Properties predicted by machine learning for known or invented materials (not simulated directly)

ML-r2SCAN+rVV10 gives a-Sn18.3W11.2O70.4 (remark: a learned potential made the glass) a formation energy of -1.91 eV/atom.
ML-r2SCAN+rVV10 gives a-P18.5Hf9.2Al3.1O69.2 (remark: a learned potential made the glass) a formation energy of -2.87 eV/atom.
ML-r2SCAN+rVV10 gives a-In18.7Mg12.8Ga11.1O57.4 (remark: a learned potential made the glass) a formation energy of -2.11 eV/atom.
ML-r²SCAN predicts that amorphous Fe70B25Si5 (remark: a learned potential made the glass) has a formation energy of -0.03 eV/atom.
ML-r²SCAN predicts that amorphous Ti46N54 (remark: a learned potential made the glass) has a formation energy of -1.63 eV/atom.
ML-r2SCAN+rVV10 predicts that amorphous Si79La21 oxide (remark: a learned potential made the glass) has a formation energy of -3.15 eV/atom.
ML-r2SCAN+rVV10 predicts that a-GeAsTeSe (atomic ratio Ge:As:Te:Se = 22:6:9:63) (remark: a learned potential made the glass) has a formation energy of -0.13 eV/atom.
ML-r2SCAN+rVV10 predicts that a-Zr14.5Al13.4Nb6.6O65.5 (remark: a learned potential made the glass) has a formation energy of -3.33 eV/atom.